# Machine-learning estimates (not simulated directly)

ML-r²SCAN+rVV10 with HSE06 band edges run on ZnTe [P63mc], interstitial N, in the growth that favours it most (remark: further charges may be stable) finished: formation energy with the Fermi level at midgap = 3.54 eV
an ML model of the study of a defect (r²SCAN, against HSE06's band edges, with one trapped carrier's self-interaction removed) run on LaY3O6 [Ia-3], interstitial H (remark: further charges may be stable) finished: formation energy of the defect with the Fermi level at mid-gap, under growth conditions that favour it = 0.78 eV
ML-r²SCAN with HSE06 band edges run on MgAs2 [No. 98], As-site O, growth conditions giving the lowest defect formation energy (remark: further charges may be stable) finished: formation energy with the Fermi level at midgap = 3.65 eV
ML-r²SCAN with HSE06 band edges run on NbLuO4 [No. 15], Nb-site Ti, growth conditions giving the lowest defect formation energy (remark: further charges may be stable) finished: formation energy with the Fermi level at midgap = -0.51 eV
ML-r²SCAN with HSE06 band edges run on ordered In0.75Ga0.25P [No. 215], In-site Nd, growth conditions giving the lowest defect formation energy (remark: further charges may be stable) finished: formation energy with the Fermi level at midgap = 2.07 eV
ML-r²SCAN+rVV10 with HSE06 band edges run on ordered AgIn0.5Ga0.5TeSe [No. 5], Ga-site Co, growth conditions giving the lowest defect formation energy (remark: further charges may be stable) finished: formation energy with the Fermi level at midgap = 0.64 eV
ML-r²SCAN+rVV10 with HSE06 band edges run on Er2SrTe4 [No. 62], missing Sr atom, growth conditions giving the lowest defect formation energy (remark: further charges may be stable) finished: formation energy with the Fermi level at midgap = 0.35 eV
ML-r²SCAN with HSE06 band edges run on ordered MgSiAs0.5P1.5 [No. 5], Mg-site Pt, growth conditions giving the lowest defect formation energy (remark: further charges may be stable) finished: formation energy with the Fermi level at midgap = 2.32 eV
ML-r²SCAN with HSE06 band edges run on Sr3PbSe4 [P4/nmm], Sr on Se's site, in the growth that favours it most (remark: further charges may be stable) finished: formation energy with the Fermi level at midgap = 3.15 eV
ML-r²SCAN+rVV10 with HSE06 band edges run on In3AgP2Se2 [No. 115], In-site Ir, growth conditions giving the lowest defect formation energy (remark: further charges may be stable) finished: formation energy with the Fermi level at midgap = 2.92 eV
ML-r²SCAN with HSE06 band edges run on Y2SrO4 [No. 63], O-site Br, growth conditions giving the lowest defect formation energy (remark: further charges may be stable) finished: formation energy with the Fermi level at midgap = 0.37 eV
ML-r²SCAN with HSE06 band edges run on InYSr2S5 [No. 36], Y-site Er, growth conditions giving the lowest defect formation energy (remark: further charges may be stable) finished: formation energy with the Fermi level at midgap = 0.02 eV